Machine-learning estimates for possibly hypothetical materials

Task: estimate the ML-r2SCAN result for the RuB2/CdTe (001) metal-semiconductor junction.
Answer: energy per unit interface area 1.57 J/m^2

Q: What does ML-r²SCAN on a learned potential's paths give for Rh migration by the interstitial mechanism in HfNiRh [P-62m] (path: the easiest)?
A: The E_mig is 0.52 eV.

Task: estimate the ML-HSE06 result for the orthorhombic Cs2TiO3(110) surface [Cmce] (from the bulk band edges).
Answer: ionization energy 4.72 eV

Task: estimate the ML-r²SCAN+rVV10 result for amorphous silicon phosphorus yttrium oxide (Si0.64P0.23Y0.13O2.05) (remark: a learned potential made the glass).
Answer: ΔEf -2.92 eV/atom

Task: estimate the ML-r2SCAN result for monoclinic Al2ZnMn2 [P2/m].
Answer: B0 85 GPa

Task: estimate the ML-HSE06 with spin–orbit coupling result for a Cd0.75Hg0.25Te/Mg0.5Hg0.5Se heterostructure (substrate: CdSe0.5Te0.5(001)) (remark: this method failed a lab check).
Answer: conduction band lineup (Hg0.5Mg0.5Se measured from Hg0.25Cd0.75Te) -0.38 eV

Q: What does ML-HSE06 with spin–orbit coupling give for Hg0.4375Cd0.25Mg0.3125Te/Hg0.5Mg0.5S0.125Se0.125Te0.75 on CdTe(001) (remark: this method failed a lab check)?
A: The conduction band lineup (Hg0.5Mg0.5S0.125Se0.125Te0.75 measured from Hg0.4375Cd0.25Mg0.3125Te) is -0.07 eV.

Task: estimate the ML-r²SCAN+rVV10 result for triclinic Th7Mg7TiZnN16 [P1].
Answer: predicted energy band gap 1.91 eV